These calculated values have been blurred a little, so none is exact

approximate HSE06 predicts that the W_Hf-H_i complex in monoclinic HfO2 (P21/c) (remark: some electrons of W_Hf–H_i(-3) may be the host's own) has a binding energy of the pair in charge state -3 of 0.64 eV.